Estimated by a model fitted to DFT

We ran ML-r2SCAN+rVV10 on Pm-3m YbIn(110) on Fd-3m La2Zr2O7(110) (remark: this method failed a lab check: work of separation) and found that its work of separation (WoS) is 1.08 J m-2.
We ran ML-r2SCAN+rVV10 on cubic TlBr (100) grown on tetragonal BaSrTi2O6 (110) [perovskite (100)] and found that its work of separation (WoS) is 0.49 J m-2.
When I4/mmm SnF4(001) on Amm2 KNbO3(100) is calculated with ML-r2SCAN+rVV10, the work of separation (WoS) is 0.39 J m-2.
We ran ML-r2SCAN+rVV10 on R-3m RbTmO2(10-14) on P-3m1 Nd2O3(01-11) and found that its work of separation (WoS) is 1.3 J m-2.
When orthorhombic Pd2B (010) grown on tetragonal Cs2HgO2 (001) is calculated with ML-r2SCAN+rVV10 (remark: this method failed a lab check: work of separation), the work of separation (WoS) is 0.46 J m-2.
When Pnma Sr3SiO(001) on Pm-3m SrTiO3(110) is calculated with ML-r2SCAN+rVV10, the work of separation (WoS) is 1.06 J m-2.
We ran ML-r2SCAN+rVV10 on rhombohedral MgB9N (0001) grown on trigonal SrMg2N2 (0001) and found that its work of separation (WoS) is 1.01 J m-2.
When cubic HoHg (111) grown on hexagonal Ta4AlC3 (0001) is calculated with ML-r2SCAN+rVV10, the work of separation (WoS) is 3.24 J m-2.
We ran ML-r2SCAN+rVV10 on hexagonal MoP (10-10) grown on cubic YbIn (111) and found that its work of separation (WoS) is 2.31 J m-2.
When cubic Ca (110) grown on tetragonal CuAlSe2 (101) is calculated with ML-r2SCAN+rVV10 (remark: this method failed a lab check: work of separation), the work of separation (WoS) is 1.64 J m-2.
When tetragonal TiH2 (101) grown on rhombohedral IrF3 (01-12) is calculated with ML-r2SCAN+rVV10 (remark: this method failed a lab check: work of separation), the work of separation (WoS) is 2.26 J m-2.
We ran ML-r2SCAN+rVV10 on tetragonal NbP (101) grown on hexagonal WC (10-10) and found that its work of separation (WoS) is 3.45 J m-2.
We ran ML-r2SCAN+rVV10 on hexagonal Zr2InN (10-10) grown on orthorhombic HfSi2 (021) and found that its work of separation (WoS) is 1.91 J m-2.
When cubic MgPd (111) grown on hexagonal ZrNi3 (0001) is calculated with ML-r2SCAN+rVV10, the work of separation (WoS) is 3.15 J m-2.
We ran ML-r2SCAN+rVV10 on cubic Ge (111) grown on cubic Rb2Te (111) and found that its work of separation (WoS) is 0.5 J m-2.
When Pb(111) on SiO2(100) (rutile structure) is calculated with ML-r2SCAN+rVV10 (remark: this method failed a lab check: a work of adhesion's change between two substrates), the interfacial cleavage energy is 0.37 J m-2.
We ran ML-r2SCAN+rVV10 on tetragonal Zr3Te (110) grown on tetragonal AlGaAs2 (112) [zincblende (110)] (remark: this method failed a lab check: work of separation) and found that its work of separation (WoS) is 3.15 J m-2.
We ran ML-r2SCAN+rVV10 on Pm-3m YPt3(100) on P63/mmc V2AlC(0001) and found that its work of separation (WoS) is 5.32 J m-2.
When P-6m2 WN(0001) on P63/mmc InGaO3(0001) is calculated with ML-r2SCAN+rVV10 (remark: this method failed a lab check: work of separation), the work of separation (WoS) is 3.15 J m-2.
When P4/mmm MnPt(001) on I41/amd Mg2NF(001) is calculated with ML-r2SCAN+rVV10 (remark: this method failed a lab check: work of separation), the work of separation (WoS) is 1.83 J m-2.
When Tl(0001) on LiYF4(101) (scheelite structure) is calculated with ML-r2SCAN+rVV10 (remark: this method failed a lab check: a work of adhesion's change between two substrates), the interfacial cleavage energy is 0.32 J m-2.
When tetragonal Zr5Te4 (110) grown on hexagonal MgTe (11-20) is calculated with ML-r2SCAN+rVV10 (remark: this method failed a lab check: work of separation), the work of separation (WoS) is 0.37 J m-2.
When orthorhombic Mo2C (101) grown on hexagonal MoTe2 (0001) is calculated with ML-r2SCAN+rVV10 (remark: this method failed a lab check: work of separation), the work of separation (WoS) is 1.5 J m-2.
We ran ML-r2SCAN+rVV10 on I41/a SrAu2O4(110) on Cc Cu2GeSe3(010) and found that its work of separation (WoS) is 1.6 J m-2.